Estimated by a model fitted to DFT

ML-predicted r2SCAN+rVV10 predicts that a film of PdGa(111) on Mg(101̄0) has a work of separation W_sep of 2.5 J m-2.
ML-predicted r2SCAN+rVV10 gives P3112 V6C5(0001) on Fm-3m Xe(110) (remark: this method failed a lab check: work of separation) a work of separation W_sep of 0.25 J m-2.
ML-predicted r2SCAN+rVV10 gives a film of TaRuSb(100) on tetragonal BaTiO₃(100) a work of separation W_sep of 1.73 J m-2.
ML-predicted r2SCAN+rVV10 gives a film of Cr(100) on IrO₂(110) a work of separation W_sep of 4.23 J m-2.